A fitted model's guesses for possibly hypothetical materials

Task: estimate the ML-GW (G0W0@HSE06) result for hexagonal ZrTePo2 in P63/mcm, no. 193.
Answer: estimated band gap 0.2 eV